Gd2O3 (gadolinium oxide) in P-3m1, (10-13) surface plane, from the bulk band edges
functional: ML-r²SCAN
ionization energy: 5.70 eV

LaCuOSe in P4/nmm, (001) surface plane, from the bulk band edges
functional: ML-r²SCAN
ionization energy: 4.99 eV

Sr3Er2Ru12O36 (strontium erbium ruthenium oxide) in R-3m, (01-18) surface plane, from the bulk band edges
functional: ML-r²SCAN
remark: 4f levels left out
ionization energy: 5.92 eV

CuCoVO4 (copper cobalt vanadium oxide) in Cmcm, (011) surface plane, from the bulk band edges
functional: ML-r2SCAN+U+rVV10
ionization energy: 5.84 eV

NbVO5 (niobium vanadium oxide) in Cm, (100) surface plane, from the bulk band edges
functional: ML-HSE06
ionization energy: 9.05 eV

Cs2GeF6 in Fm-3m, (331) surface plane, from the bulk band edges
functional: ML-r2SCAN+rVV10
ionization energy: 8.95 eV

La6ZnRh2O12 (lanthanum zinc rhodium oxide) in Cmce, (100) surface plane, from the bulk band edges
functional: ML-r2SCAN+U
ionization energy: 3.28 eV

Ca5NiO6 (calcium nickel oxide) in C2/m, (110) surface plane, from the bulk band edges
functional: ML-HSE06
ionization energy: 4.87 eV

Y2(SeO4)3 in R-3c, (0001) surface plane, from the bulk band edges
functional: ML-r²SCAN
ionization energy: 8.17 eV

Po3Te2Se4 in P-6m2, (0001) surface plane, from the bulk band edges
functional: ML-HSE06
ionization energy: 5.54 eV

Mg2Mn(AsO4)2 in P21/c, (011) surface, from the bulk band edges
functional: ML-r2SCAN+U
ionization energy: 6.85 eV

NaSb in P21/c, (10-1) surface, from the bulk band edges
functional: ML-r²SCAN
ionization energy: 3.62 eV

La2ZrUO8 (lanthanum zirconium uranium oxide) in P-6m2, (10-11) surface plane, from the bulk band edges
functional: ML-r²SCAN
ionization energy: 6.22 eV

ZnBi2O4 (zinc bismuth oxide) in C2/c, (110) surface plane, from the bulk band edges
functional: ML-r²SCAN
ionization energy: 5.43 eV

ZrRuO4 in P2/c, (11-1) surface, from the bulk band edges
functional: ML-HSE06
ionization energy: 6.57 eV

Ca2AlMoO6 (calcium aluminum molybdenum oxide) in P2_1/c, (010) surface plane, from the bulk band edges
functional: ML-HSE06
ionization energy: 5.30 eV

CaMnSiS4 in P21, (100) surface, from the bulk band edges
functional: ML-HSE06
ionization energy: 6.79 eV

Rb4Y2O5 (rubidium yttrium oxide) in P2_1/c, (100) surface plane, from the bulk band edges
functional: ML-r2SCAN+U
ionization energy: 2.71 eV

Y4SnO4S4 in C2/m, (010) surface plane, from the bulk band edges
functional: ML-r²SCAN
ionization energy: 5.48 eV

Ba2UO2(PO4)2 in P-1, (01-1) surface, from the bulk band edges
functional: ML-r²SCAN
ionization energy: 7.07 eV

Tl4Nb2O7 (thallium niobium oxide) in P-3m1, (10-10) surface plane, from the bulk band edges
functional: ML-HSE06
ionization energy: 5.77 eV

MgW9O24 in R3, (11-23) surface, from the bulk band edges
functional: ML-r2SCAN+U
ionization energy: 6.31 eV

PbS (lead sulfide) in P4/ncc, (102) surface plane, from the bulk band edges
functional: ML-HSE06
ionization energy: 4.89 eV

Zr3Mn2V3O15 (zirconium manganese vanadium oxide) in C2/c, (10-1) surface plane, from the bulk band edges
functional: ML-r2SCAN+U
ionization energy: 5.79 eV